# Learned estimates of DFT results

Crystal & Symmetry & Case & Theory & Valence band maximum below the vacuum level [eV] \\
\hline
Si4O7 & C2/c & (010) surface, from the bulk band edges & ML-HSE06 & 7.07 \\
cubic Ba$_{2}$HgH$_{6}$ & Fm-3m, #225 & (331)-oriented surface, from the bulk band edges & ML-HSE06 & 4.61 \\
monoclinic NiCr$_{2}$S$_{4}$ & C2/m, #12 & (100)-oriented surface, from the bulk band edges & ML-r2SCAN & 5.69 \\
orthorhombic Ra$_{3}$SrIrF$_{12}$ & Pccn, #56 & (010)-oriented surface, from the bulk band edges & ML-r2SCAN & 5.78 \\